Estimated by a model fitted to DFT

{"compound": "SiC", "space_group": "P63mc", "system": "H hopping via vacancies, 4H, on Si's site, paired with a vacancy of Si, charge 0", "method": "ML-r2SCAN", "migration barrier [eV]": 4.27}
{"compound": "corundum (Al2O3)", "system": "V_Al-Li_i pair", "method": "ML-predicted HSE06", "binding energy (attraction positive) for v_Al(-2) + Li_i(+1) → v_Al–Li_i(-1) [eV]": 2.62}